an ML model of a dielectric-dependent hybrid+SOC gives a PbHf₀.₂₅Sn₀.₇₅O₃/BiAl₀.₂₅Sc₀.₇₅O₃ heterostructure, (001) orientation, at the in-plane lattice constant of NaNbO₃ (remark: this method failed a lab check) a valence-band offset (PbHf₀.₂₅Sn₀.₇₅O₃ minus BiAl₀.₂₅Sc₀.₇₅O₃) of -0.25 eV.
an ML model of a dielectric-dependent hybrid+SOC gives a β-Ga₂O₃/β-(Al₀.₆₂₅Ga₀.₃₇₅)₂O₃ heterostructure, (010) orientation, at the in-plane lattice constant of β-Al₀.₇₅In₀.₂₅GaO₃ (remark: this method failed a lab check) a valence-band offset (β-Ga₂O₃ minus β-Al₁.₂₅Ga₀.₇₅O₃) of 0.07 eV.
an ML model of a dielectric-dependent hybrid+SOC predicts that a PbHf₀.₇₅Ti₀.₂₅O₃/CaHfO₃ heterostructure, (001) orientation, at the in-plane lattice constant of KTaO₃ (remark: this method failed a lab check) has a valence-band offset (PbHf₀.₇₅Ti₀.₂₅O₃ minus CaHfO₃) of 1.24 eV.
an ML model of a dielectric-dependent hybrid+SOC gives β-AlGaO3/β-Al1.5Ga0.5O3 on β-Al1.25In0.5Ga0.25O3(−201) (remark: this method failed a lab check) a valence-band offset (β-AlGaO₃ minus β-Al₁.₅Ga₀.₅O₃) of 0.18 eV.
an ML model of a dielectric-dependent hybrid+SOC gives a BaHf₀.₂₅Sn₀.₇₅O₃/La₀.₅Bi₀.₅YO₃ heterostructure, (001) orientation, at the in-plane lattice constant of LaInO₃ (remark: this method failed a lab check) a valence-band offset (BaHf₀.₂₅Sn₀.₇₅O₃ minus La₀.₅Bi₀.₅YO₃) of -1.54 eV.
an ML model of a dielectric-dependent hybrid+SOC predicts that a La₀.₅Bi₀.₅InO₃/SrZrO₃ heterostructure, (001) orientation, at the in-plane lattice constant of LaScO₃ (remark: this method failed a lab check) has a valence-band offset (La₀.₅Bi₀.₅InO₃ minus SrZrO₃) of 1.14 eV.
an ML model of a dielectric-dependent hybrid+SOC gives CaSnO3/BiScO3 on CaZr0.75Ti0.25O3(001) (remark: this method failed a lab check) a valence-band offset (CaSnO₃ minus BiScO₃) of -1.70 eV.
an ML model of a dielectric-dependent hybrid+SOC gives β-Al0.25Sc0.25Ga1.5O3/β-Al0.5Ga1.5O3 on β-Al0.5Ga1.5O3(001) (remark: this method failed a lab check) a valence-band offset (β-Al₀.₂₅Sc₀.₂₅Ga₁.₅O₃ minus β-Al₀.₅Ga₁.₅O₃) of -0.02 eV.
an ML model of a dielectric-dependent hybrid+SOC gives a SrTiO₃/PbSn₀.₂₅Ti₀.₇₅O₃ heterostructure, (001) orientation, at the in-plane lattice constant of NdGaO₃ (remark: this method failed a lab check) a valence-band offset (SrTiO₃ minus PbSn₀.₂₅Ti₀.₇₅O₃) of -0.93 eV.
an ML model of a dielectric-dependent hybrid+SOC gives a β-(Al₀.₃₇₅Ga₀.₆₂₅)₂O₃/β-Al₀.₅In₀.₂₅Ga₁.₂₅O₃ heterostructure, (−201) orientation, at the in-plane lattice constant of β-Al₁.₅Ga₀.₅O₃ (remark: this method failed a lab check) a valence-band offset (β-Al₀.₇₅Ga₁.₂₅O₃ minus β-Al₀.₅In₀.₂₅Ga₁.₂₅O₃) of -0.35 eV.
an ML model of a dielectric-dependent hybrid+SOC gives a LaGa₀.₇₅Sc₀.₂₅O₃/CaHfO₃ heterostructure, (001) orientation, at the in-plane lattice constant of PrScO₃ (remark: this method failed a lab check) a valence-band offset (LaGa₀.₇₅Sc₀.₂₅O₃ minus CaHfO₃) of 0.47 eV.
an ML model of a dielectric-dependent hybrid+SOC gives a β-Al₀.₇₅In₀.₂₅GaO₃/β-AlGaO₃ heterostructure, (001) orientation, at the in-plane lattice constant of β-Al₁.₂₅Ga₀.₇₅O₃ (remark: this method failed a lab check) a valence-band offset (β-Al₀.₇₅In₀.₂₅GaO₃ minus β-AlGaO₃) of 0.15 eV.
an ML model of a dielectric-dependent hybrid+SOC gives a SrTiO₃/YScO₃ heterostructure, (001) orientation, at the in-plane lattice constant of BaTiO₃ (remark: this method failed a lab check) a valence-band offset (SrTiO₃ minus YScO₃) of 0.33 eV.
an ML model of a dielectric-dependent hybrid+SOC gives a β-AlGaO₃/β-Al₀.₅In₀.₂₅Ga₁.₂₅O₃ heterostructure, (010) orientation, at the in-plane lattice constant of β-Al₀.₅Ga₁.₅O₃ (remark: this method failed a lab check) a valence-band offset (β-AlGaO₃ minus β-Al₀.₅In₀.₂₅Ga₁.₂₅O₃) of -0.13 eV.
an ML model of a dielectric-dependent hybrid+SOC gives a β-Al₁.₂₅In₀.₅Ga₀.₂₅O₃/β-Al₁.₂₅In₀.₂₅Ga₀.₅O₃ heterostructure, (−201) orientation, at the in-plane lattice constant of β-Al₁.₂₅In₀.₅Ga₀.₂₅O₃ (remark: this method failed a lab check) a valence-band offset (β-Al₁.₂₅In₀.₅Ga₀.₂₅O₃ minus β-Al₁.₂₅In₀.₂₅Ga₀.₅O₃) of 0.22 eV.
an ML model of a dielectric-dependent hybrid+SOC gives a β-Al₀.₅In₀.₂₅Ga₁.₂₅O₃/β-(Al₀.₆₂₅Ga₀.₃₇₅)₂O₃ heterostructure, (−201) orientation, at the in-plane lattice constant of β-Ga₂O₃ (remark: this method failed a lab check) a valence-band offset (β-Al₀.₅In₀.₂₅Ga₁.₂₅O₃ minus β-Al₁.₂₅Ga₀.₇₅O₃) of 0.43 eV.
an ML model of a dielectric-dependent hybrid+SOC gives AgNbO3/AgTaO3 on BaTi0.5Ge0.5O3(001) (remark: this method failed a lab check) a valence-band offset (AgNbO₃ minus AgTaO₃) of 0.25 eV.
an ML model of a dielectric-dependent hybrid+SOC predicts that β-Al0.5In0.25Ga1.25O3/β-Al0.5Ga1.5O3 on β-Al1.25Ga0.75O3(001) (remark: this method failed a lab check) has a valence-band offset (β-Al₀.₅In₀.₂₅Ga₁.₂₅O₃ minus β-Al₀.₅Ga₁.₅O₃) of 0.11 eV.
an ML model of a dielectric-dependent hybrid+SOC predicts that a β-AlGaO₃/β-AlIn₀.₂₅Ga₀.₇₅O₃ heterostructure, (−201) orientation, at the in-plane lattice constant of β-Ga₂O₃ (remark: this method failed a lab check) has a valence-band offset (β-AlGaO₃ minus β-AlIn₀.₂₅Ga₀.₇₅O₃) of -0.14 eV.
an ML model of a dielectric-dependent hybrid+SOC gives a CaHf₀.₂₅Ti₀.₇₅O₃/KNbO₃ heterostructure, (001) orientation, at the in-plane lattice constant of SrSnO₃ (remark: this method failed a lab check) a valence-band offset (CaHf₀.₂₅Ti₀.₇₅O₃ minus KNbO₃) of -0.20 eV.
an ML model of a dielectric-dependent hybrid+SOC gives a KTaO₃/BaGeO₃ heterostructure, (001) orientation, at the in-plane lattice constant of SrHf₀.₇₅Ti₀.₂₅O₃ (remark: this method failed a lab check) a valence-band offset (KTaO₃ minus BaGeO₃) of -0.29 eV.
an ML model of a dielectric-dependent hybrid+SOC predicts that a CaZr₀.₇₅Ti₀.₂₅O₃/PbHf₀.₂₅Ge₀.₇₅O₃ heterostructure, (001) orientation, at the in-plane lattice constant of LaAl₀.₇₅In₀.₂₅O₃ (remark: this method failed a lab check) has a valence-band offset (CaZr₀.₇₅Ti₀.₂₅O₃ minus PbHf₀.₂₅Ge₀.₇₅O₃) of -1.07 eV.
an ML model of a dielectric-dependent hybrid+SOC gives β-In0.25Ga1.75O3/β-AlGaO3 on β-Al1.5Ga0.5O3(−201) (remark: this method failed a lab check) a valence-band offset (β-In₀.₂₅Ga₁.₇₅O₃ minus β-AlGaO₃) of 0.41 eV.
an ML model of a dielectric-dependent hybrid+SOC gives SrHf0.75Ti0.25O3/Ba0.5Sr0.5GeO3 on SrTiO3(001) (remark: this method failed a lab check) a valence-band offset (SrHf₀.₇₅Ti₀.₂₅O₃ minus Ba₀.₅Sr₀.₅GeO₃) of -0.46 eV.
an ML model of a dielectric-dependent hybrid+SOC predicts that La0.5Y0.5GaO3/NaSbO3 on SrTiO3(001) (remark: this method failed a lab check) has a valence-band offset (La₀.₅Y₀.₅GaO₃ minus NaSbO₃) of 0.62 eV.
an ML model of a dielectric-dependent hybrid+SOC predicts that a Ba₀.₅Sr₀.₅HfO₃/NaSbO₃ heterostructure, (001) orientation, at the in-plane lattice constant of Ba₀.₅Sr₀.₅HfO₃ (remark: this method failed a lab check) has a valence-band offset (Ba₀.₅Sr₀.₅HfO₃ minus NaSbO₃) of -0.11 eV.
an ML model of a dielectric-dependent hybrid+SOC predicts that a PbHf₀.₅Ge₀.₅O₃/BiLuO₃ heterostructure, (001) orientation, at the in-plane lattice constant of Ba₀.₅Ca₀.₅HfO₃ (remark: this method failed a lab check) has a valence-band offset (PbHf₀.₅Ge₀.₅O₃ minus BiLuO₃) of -0.41 eV.
an ML model of a dielectric-dependent hybrid+SOC predicts that a LaGa₀.₇₅Sc₀.₂₅O₃/PbHf₀.₂₅Ge₀.₇₅O₃ heterostructure, (001) orientation, at the in-plane lattice constant of PbGeO₃ (remark: this method failed a lab check) has a valence-band offset (LaGa₀.₇₅Sc₀.₂₅O₃ minus PbHf₀.₂₅Ge₀.₇₅O₃) of -0.92 eV.
an ML model of a dielectric-dependent hybrid+SOC predicts that PbZr0.25Ti0.75O3/KNbO3 on PbSnO3(001) (remark: this method failed a lab check) has a valence-band offset (PbZr₀.₂₅Ti₀.₇₅O₃ minus KNbO₃) of 0.65 eV.
an ML model of a dielectric-dependent hybrid+SOC gives a SrZrO₃/La₀.₅Y₀.₅GaO₃ heterostructure, (001) orientation, at the in-plane lattice constant of NaTa₀.₂₅Sb₀.₇₅O₃ (remark: this method failed a lab check) a valence-band offset (SrZrO₃ minus La₀.₅Y₀.₅GaO₃) of -0.23 eV.
an ML model of a dielectric-dependent hybrid+SOC gives a LaScO₃/BaGeO₃ heterostructure, (001) orientation, at the in-plane lattice constant of SrTiO₃ (remark: this method failed a lab check) a valence-band offset (LaScO₃ minus BaGeO₃) of 0.03 eV.
an ML model of a dielectric-dependent hybrid+SOC predicts that a β-Al₁.₂₅In₀.₅Ga₀.₂₅O₃/β-(Al₀.₆₂₅Ga₀.₃₇₅)₂O₃ heterostructure, (010) orientation, at the in-plane lattice constant of β-Al₀.₂₅In₀.₂₅Ga₁.₅O₃ (remark: this method failed a lab check) has a valence-band offset (β-Al₁.₂₅In₀.₅Ga₀.₂₅O₃ minus β-Al₁.₂₅Ga₀.₇₅O₃) of -0.09 eV.